Estimated by a model fitted to DFT

Im-3m Fe(111) on Fm-3m Rh2P(111) | ML-estimated r²SCAN+rVV10 | work of separation per unit area 4.35 J/m²
cubic ZnCr2O4 (110)/cubic KH (100) | ML-estimated r²SCAN+rVV10 | work of separation per unit area 1.09 J/m²
cubic InP (110)/cubic CuCl (110) | ML-estimated r²SCAN+rVV10 | work of separation per unit area 0.6 J/m²
orthorhombic HfSi (210)/hexagonal LaCu2 (0001) | ML-estimated r²SCAN+rVV10 | work of separation per unit area 2.65 J/m²
I4/mmm WSi2(001) on P-3m1 SrMg2As2(0001) | ML-estimated r²SCAN+rVV10 (remark: this method failed a lab check: work of separation) | work of separation per unit area 1.3 J/m²
Fm-3m ScB12(100) on P63/mmc Ti2AlC(0001) | ML-estimated r²SCAN+rVV10 | work of separation per unit area 5.09 J/m²
Fm-3m Au(100) on Fm-3m Al(100) | ML-estimated r²SCAN+rVV10 | work of separation per unit area 3 J/m²
hexagonal NbSi2 (0001)/orthorhombic V2MoO8 (010) | ML-estimated r²SCAN+rVV10 (remark: this method failed a lab check: work of separation) | work of separation per unit area 2.21 J/m²
Pm-3n Nb3Au(100) on Pnma PtGe(001) | ML-estimated r²SCAN+rVV10 | work of separation per unit area 3.69 J/m²
rhombohedral KLaS2 (10-14)/tetragonal Cs2HgO2 (001) | ML-estimated r²SCAN+rVV10 | work of separation per unit area 0.53 J/m²
cubic LuMg (110)/cubic Cs2PbCl6 (110) | ML-estimated r²SCAN+rVV10 (remark: this method failed a lab check: work of separation) | work of separation per unit area 2.66 J/m²
monoclinic NbSb2 (20-1)/hexagonal Cd (10-10) | ML-estimated r²SCAN+rVV10 | work of separation per unit area 1.12 J/m²
cubic BaNbO3 (100)/cubic NiAl (111) | ML-estimated r²SCAN+rVV10 | work of separation per unit area 2.14 J/m²
P4/mmm CoPt(001) on P63/mcm Hf5Si3(10-10) | ML-estimated r²SCAN+rVV10 | work of separation per unit area 5.28 J/m²
orthorhombic V3B4 (110)/hexagonal VP (10-10) | ML-estimated r²SCAN+rVV10 | work of separation per unit area 3.09 J/m²
R-3m RbTbSe2(11-20) on Cmc21 Sr2Nb2O7(010) | ML-estimated r²SCAN+rVV10 | work of separation per unit area 0.68 J/m²
P4/mcc NbTe4(111) on Fd-3m HfMo2(111) | ML-estimated r²SCAN+rVV10 | work of separation per unit area 3.19 J/m²
cubic LaPb3 (110)/orthorhombic K2PtS2 (001) | ML-estimated r²SCAN+rVV10 (remark: this method failed a lab check: work of separation) | work of separation per unit area 0.6 J/m²
rhombohedral RbTbSe2 (0001)/hexagonal BaAgSb (0001) | ML-estimated r²SCAN+rVV10 | work of separation per unit area 0.87 J/m²
rhombohedral MgAl2Se4 (0001)/cubic SrCl2 (111) | ML-estimated r²SCAN+rVV10 | work of separation per unit area 0.17 J/m²
trigonal Ti2O (10-10)/cubic CsCl (100) | ML-estimated r²SCAN+rVV10 (remark: this method failed a lab check: work of separation) | work of separation per unit area 0.93 J/m²
tetragonal Zr2Ni (211)/trigonal MgI2 (01-11) | ML-estimated r²SCAN+rVV10 (remark: this method failed a lab check: work of separation) | work of separation per unit area 1.03 J/m²
diamond-structured C (110)–Al (111) interface | ML-estimated r²SCAN+rVV10 (remark: this method failed its lab check) | interface separation energy 3.53 J/m²
P4/nmm LaCuOS(001) on Fm-3m NaF(100) | ML-estimated r²SCAN+rVV10 | work of separation per unit area 0.45 J/m²
P4/mbm Mo3B2(110) on Fm-3m ThSe(100) | ML-estimated r²SCAN+rVV10 | work of separation per unit area 3.01 J/m²
orthorhombic ZrGe2 (001)/cubic RbF (100) | ML-estimated r²SCAN+rVV10 (remark: this method failed a lab check: work of separation) | work of separation per unit area 0.8 J/m²
cubic YB6 (110)/tetragonal Zr3Te (110) | ML-estimated r²SCAN+rVV10 | work of separation per unit area 4.84 J/m²
rutile-structured TiO2 (100)–CoAl (110) interface | ML-estimated r²SCAN+rVV10 (remark: this method failed a lab check: a work of adhesion's change between two substrates) | interface separation energy 1.25 J/m²
tetragonal NbIr (100)/cubic ErSb (100) | ML-estimated r²SCAN+rVV10 | work of separation per unit area 2.83 J/m²
I4/mmm TiAl3(001) on Fm-3m RbI(100) | ML-estimated r²SCAN+rVV10 (remark: this method failed a lab check: work of separation) | work of separation per unit area 0.5 J/m²
HfGeO4 (001)–Sb (0001) interface | ML-estimated r²SCAN+rVV10 (remark: this method failed a lab check: a work of adhesion's change between two substrates) | interface separation energy 0.29 J/m²
I-43d Cu15Si4(100) on Pm-3m Ca3SnO(100) | ML-estimated r²SCAN+rVV10 (remark: this method failed a lab check: work of separation) | work of separation per unit area 1.54 J/m²